- LaSe on AlN(0001): ML-r2SCAN with HSE06 band edges (remark: this method failed a lab check) Schottky barrier to the conduction band 0.78 eV
- Ti2AlN/AlN (0001) stack: ML-r2SCAN with HSE06 band edges (remark: this method failed a lab check) Schottky barrier to the conduction band 3.25 eV
- LaRu2/3C-SiC (001) stack: ML-r2SCAN with HSE06 band edges (remark: this method failed a lab check) Schottky barrier to the conduction band 0.50 eV
- HfNi2Ga/InAlP2 (001) stack: ML-r2SCAN with HSE06 band edges (remark: this method failed a lab check) Schottky barrier to the conduction band 0.99 eV